Approximate values: calculated results with some random noise added.

As for a substitutional carbon impurity at the boron site in cubic BN, the E(1+/1-) - E_VBM with approximate hybrid DFT (HSE06) comes out at 5.00 eV.
According to approximate PBE0, the E(1-/3-) - E_VBM for the fluorine–vacancy complex (F_O–Vac_O) in cubic Sc2O3 equals 6.0 eV.
For the E(1-/2-) - E_VBM for a substitutional zinc impurity at the tin site in rutile SnO2, the approximate PBE0 value is about 2.12 eV.
Modelling N on O's site next to Si on Hf's site in HfO2 (Pca21) (remark: some electrons of N_O–Si_Hf(-2) may be the host's own; some electrons of N_O–Si_Hf(-3) may be the host's own) with approximate PBE0, one finds that the E(2-/3-) - E_VBM is about 5.6 eV.
If approximate DFT (r2SCAN) is used for the lanthanum–tantalum complex (La_Hf–Ta_Hf) in ferroelectric orthorhombic HfO2, the resulting E(1+/0) - E_VBM is about -0.02 eV.
The approximate hybrid DFT (HSE06) number for the E(1-/2-) - E_VBM of the carbon–vacancy complex (C_O–Vac_O) in monoclinic HfO2 (P21/c, #14) is about 5.22 eV.
Within approximate DFT (r2SCAN), the E(4+/2+) - E_VBM for a substitutional carbon impurity at the oxygen site in A-La2O3 (remark: the host may rearrange around C_O(+4); the host may rearrange around C_O(+2)) comes to 2.2 eV.
Checked the approximate DFT (r2SCAN) E(1-/2-) - E_VBM for the manganese–fluorine complex (Mn_Ga–F_i) in GaN (remark: Mn_Ga–F_i can rearrange into a lower defect) and got about 2.7 eV.
